Within ML-r2SCAN, a dilute Mn solute in Sn (I41/amd) is found to have a heat of solution from its element of 0.5 eV.
the junction between Ba0.5Sr0.5TiO3 and NaSbO3, pseudomorphic on SrTiO3(001) was studied in an ML model of a dielectric-dependent hybrid with spin–orbit coupling (remark: this method failed a lab check), where its hole barrier from the first layer into the second equals 1.1 eV.
Within ML-r2SCAN+rVV10, Mg6SiPN4 (P422) (remark: without LO-TO splitting) is found to have a top optical phonon of 807 cm⁻¹.
Within ML-r2SCAN+rVV10, the (111) surface of LaSb (Fm-3m) is found to have a work function of 2.0 eV.
The (110) surface of Cu4Al (I4/m) was studied in ML-BEEF-vdW, on RPBE's structures, where its adsorption energy of Cl by BEEF-vdW equals -1.3 eV.
Within ML-HSE06 with spin-orbit coupling where it matters, over all directions, Fr3Rb3TcSO6 (P-1) is found to have a mean electron mass of 4 electron masses.
Within ML-HSE06, KCu2Br3 (I4/mmm) is found to have an estimated band gap of 2.9 eV.
Within ML-r2SCAN, LiMgPd (Pnma) is found to have a bulk modulus of 60 GPa.
Within ML-r2SCAN+rVV10, P63/m Ba4Ta2O9(0001) on P-3m1 La2O3(0001) (remark: this method failed a lab check) is found to have a work of separation of 0.5 J/m².
Within ML-r2SCAN, Au4Cr (I4/m) is found to have a plasma frequency of 5.2 eV.
Within ML-r2SCAN, Mo2Na2O7 (C2/c) is found to have an electronic permittivity by r2SCAN of 3.0.
glassy Si–Y–O–N (37.5 at.% Si, 4.2 at.% Y, 12.2 at.% O and 46.1 at.% N) was studied in ML-r2SCAN+rVV10 (remark: a learned potential made the glass), where its formation energy equals -1.5 eV/atom.
Within ML-r2SCAN+rVV10 with HSE06 band edges, a cubic YP(100) contact on monoclinic Al2Ge2O7(110) (remark: this method failed a lab check) is found to have an electron barrier of 1.3 eV.
ZrGe in contact with Ge(001) was studied in ML-r2SCAN with HSE06 band edges (remark: this method failed a lab check), where its electron barrier equals 0.5 eV.
Within ML-r2SCAN+rVV10, Fm-3m KF(100) on P63/mmc Ti2AlC(0001) (remark: this method failed a lab check) is found to have a work of separation of 1.1 J/m².
Within ML-r2SCAN, the (22-1) surface of LaNiO4 (P21/c) is found to have a surface energy of 0.8 J/m².
amorphous Si84P8Ca8 oxide was studied in ML-r2SCAN+rVV10 (remark: a learned potential made the glass), where its density equals 2.3 g/cm³.
Within ML-r2SCAN+rVV10, a Cu(001) coating on ZnTiO3(10−14) (remark: this method failed a lab check) is found to have a work of separation of 1.2 J/m².
Within ML-r2SCAN+rVV10, a Pd(001) coating on ThO2(111) (remark: this method failed a lab check) is found to have a work of separation of 1.4 J/m².
Within ML-r2SCAN on a learned potential's paths, Zn diffusion via vacancies in ZnBaSe2 (P3121) (ion charge: 2, path: the easiest) is found to have a migration barrier of 1.3 eV.
CsKS2H2 (I4/m) was studied in ML-HSE06, where its estimated band gap equals 4.6 eV.
amorphous Hf49P35La16 oxide was studied in ML-r2SCAN+rVV10 (remark: a learned potential made the glass), where its density equals 6.2 g/cm³.
ZnAg2SiTe4 (I-42m) was studied in ML-r2SCAN+rVV10, where its mean lattice thermal conductivity with one isotope of each element at 300 K by the Boltzmann equation in r2SCAN equals 1.2 W/(m K).
P63/mmc MoSe2(0001) on R-3m Sb2Te2Se(0001) was studied in ML-r2SCAN+rVV10 with HSE06 band edges, where its valence offset (film less substrate) equals -0.5 eV.